Estimated by a model fitted to DFT

TaSi2(0001) on TiH2(101) | estimated r2SCAN+rVV10 | work of separation per unit area: 2.8 J m-2
Ni3B(001) on XeF2(101) | estimated r2SCAN+rVV10 (remark: this method failed a lab check: work of separation) | work of separation per unit area: 1.9 J m-2